Estimated by a model fitted to DFT

When P42/mnm TiO2(110) on Pnma YF3(010) is calculated with estimated r2SCAN+rVV10, the work of separation per unit area is 0.9 J m⁻².
We ran estimated r2SCAN+rVV10 on Ta3Al2C (100)/Ti3B4 (001) and found that its work of separation per unit area is 4.8 J m⁻².
When HfRu (100)/Co2Si (001) is calculated with estimated r2SCAN+rVV10, the work of separation per unit area is 4.7 J m⁻².
We ran estimated r2SCAN+rVV10 on P4/mmm BaNb4O6(001) on P213 CoSi(100) and found that its work of separation per unit area is 2.1 J m⁻².
We ran estimated r2SCAN+rVV10 on FeRh (100)/Zr2Si (211) and found that its work of separation per unit area is 3.7 J m⁻².
We ran estimated r2SCAN+rVV10 on Cu3NbSe4 (100)/Ga2AsP (001) [zincblende (100)] and found that its work of separation per unit area is 0.9 J m⁻².
When Hf5Te4 (100)/Ni3C (10-14) is calculated with estimated r2SCAN+rVV10, the work of separation per unit area is 2.7 J m⁻².
We ran estimated r2SCAN+rVV10 on ThGe (100)/PdP2O6 (010) (remark: this method failed a lab check: work of separation) and found that its work of separation per unit area is 1.4 J m⁻².
We ran estimated r2SCAN+rVV10 on Zn (0001)/Nb3Te (110) and found that its work of separation per unit area is 3.7 J m⁻².
We ran estimated r2SCAN+rVV10 on Fd-3m ZnGa2O4(111) on Cm InGa3N4(010) [wurtzite (11-20)] and found that its work of separation per unit area is 2.1 J m⁻².
When Ta2O5 (100)/ZrSe2 (0001) is calculated with estimated r2SCAN+rVV10, the work of separation per unit area is 0.3 J m⁻².
When NbAs (001)/DyCl3 (001) is calculated with estimated r2SCAN+rVV10 (remark: this method failed a lab check: work of separation), the work of separation per unit area is 1.1 J m⁻².
When CuSe2 (010)/NiSi (111) is calculated with estimated r2SCAN+rVV10, the work of separation per unit area is 1.9 J m⁻².
When ScAl3 (111)/Pt (110) is calculated with estimated r2SCAN+rVV10, the work of separation per unit area is 4.8 J m⁻².
We ran estimated r2SCAN+rVV10 on ZrGe2 (010)/CsICl2 (01-12) (remark: this method failed a lab check: work of separation) and found that its work of separation per unit area is 1.6 J m⁻².
We ran estimated r2SCAN+rVV10 on LiTl (100)/CoAl (100) and found that its work of separation per unit area is 2.9 J m⁻².
When R-3c InBO3(10-14) on R-3c IrF3(10-14) is calculated with estimated r2SCAN+rVV10, the work of separation per unit area is 2.9 J m⁻².
We ran estimated r2SCAN+rVV10 on Cr5B3 (001)/ZrAl3 (001) and found that its work of separation per unit area is 5.3 J m⁻².
When Mo3Al2C (110)/ThTe (110) is calculated with estimated r2SCAN+rVV10, the work of separation per unit area is 2.5 J m⁻².
We ran estimated r2SCAN+rVV10 on Fm-3m Rh2P(110) on Fm-3m La(100) and found that its work of separation per unit area is 3.3 J m⁻².
When Er (10-10)/GdSb (100) is calculated with estimated r2SCAN+rVV10, the work of separation per unit area is 2 J m⁻².
When Si3Ge (110) [diamond structure (100)]/Ge (100) is calculated with estimated r2SCAN+rVV10, the work of separation per unit area is 1.8 J m⁻².
When CoGa3 (100)/TlInTe2 (211) is calculated with estimated r2SCAN+rVV10 (remark: this method failed a lab check: work of separation), the work of separation per unit area is 0.9 J m⁻².
We ran estimated r2SCAN+rVV10 on Pm-3m BaZrO3(100) on Fm-3m SrF2(110) and found that its work of separation per unit area is 1 J m⁻².